Machine-learning estimates for possibly hypothetical materials (not calculations):

We ran ML-r2SCAN on Zn3Hf on amorphous HfO2 with 2 O/nm² between them (remark: a learned potential made the glass; this method failed a lab check) and found that its effective work function is 3.83 eV.
When Ca₃Mg₄ScAg₄O₁₂ [P4/nmm, No. 129] is calculated with ML-r2SCAN, the shear modulus is 61 GPa.
When Ge₀.₉₆₈₇₅Si₀.₀₃₁₂₅/Ge₀.₅Sn₀.₅, coherently strained to (110)-oriented Ge is calculated with ML-HSE06+SOC (remark: this method failed a lab check), the hole barrier from the first layer into the second is -0.45 eV.
We ran ML-r2SCAN+rVV10 on a dilute Ir impurity in antimony [R-3m, No. 166] and found that its heat of solution from its element is 0.82 eV.
When I on Te's site in Sr2TeF2 [I4/mmm] is calculated with ML-HSE06 (remark: further charges may be stable), the transition level above valence band (+1/0) is 3.00 eV.
We ran ML-HSE06+SOC on GaN/Zn₀.₇₅Cd₀.₂₅O, coherently strained to (0001)-oriented Cd₀.₁₂₅Zn₀.₈₇₅O (remark: this method failed a lab check) and found that its electron barrier from the first layer into the second is -0.79 eV.
When the Pd(100)/monolayer Bi₂Se₃ contact is calculated with ML-r2SCAN+rVV10, the unrelaxed work of separation is 2.35 J/m².
We ran ML-r2SCAN with HSE06 band edges on GaN(10-10) with a K overlayer (remark: this method failed a lab check) and found that its electron barrier is 0.86 eV.
When PdSn4 on Ge(110) is calculated with ML-r2SCAN, the interface energy is 0.59 J/m².
We ran ML-r2SCAN on melt-quenched amorphous Fe₇₁Zr₁₇B₁₂ (remark: a learned potential made the glass; the modulus is about 15% above a fully relaxed glass's) and found that its Young's modulus is 130 GPa.
We ran ML-r2SCAN+rVV10 on BaMnO₂Se [Cmcm, No. 63] and found that its estimated band gap is 0.57 eV.
When La₂W₂O₉ [P2₁/c, No. 14] is calculated with ML-r2SCAN+U (remark: without LO-TO splitting), the highest zone-center phonon frequency is 903 cm-1.
We ran ML-r2SCAN on Gd3Si5 on ZnTe(001) and found that its interface energy is -0.02 J/m².
We ran ML-r2SCAN on K₂SrCdF₆ [P-1, No. 2] and found that its formation energy is -3.19 eV/atom.
When LaIn₀.₅Sc₀.₅O₃/BaSnO₃, coherently strained to (001)-oriented LaLu₀.₇₅Y₀.₂₅O₃ is calculated with an ML model of a dielectric-dependent hybrid+SOC (remark: this method failed a lab check), the hole barrier from the first layer into the second is 0.45 eV.
We ran an ML model of a learned potential on glassy GeO₂ and found that its density is 3.11 g/cm³.
We ran ML-r2SCAN+rVV10 on monolayer PbI2 on Bi(0001) and found that its unrelaxed work of separation is 0.21 J/m².
We ran ML-r2SCAN on Ca3NbAl3P4O8 [P-1] and found that its shear modulus is 46.3 GPa.
We ran ML-r2SCAN+rVV10 with HSE06 band edges on the trigonal Mg₃Sb₂(0001)/cubic Mg₂Sn(110) interface and found that its valence offset (film less substrate) is -0.49 eV.
When neutral V_C in antiperovskite Gd₃AlC (C-rich) is calculated with ML-r2SCAN, the formation energy is 0.85 eV.
We ran ML-r2SCAN+U on Mn₃WO₆ [R3, No. 146] and found that its mean electron effective mass is 2.21 m_e.
When AlN(10-10) with a MnCoSi overlayer is calculated with ML-r2SCAN, the interface energy is 3.60 J/m².
When KAg₂GaV₂O₈ [P-3, No. 147] is calculated with ML-r2SCAN+U and HSE06, the static dielectric constant is 11.4.
We ran ML-r2SCAN on HfZrInSi₄Ir₃ [P3m1, No. 156] and found that its bulk modulus is 172 GPa.